* HfSnS2(0001) surface (space group P63/mmc, #194): ML-r2SCAN+rVV10 surface energy γ 0.37 J/m2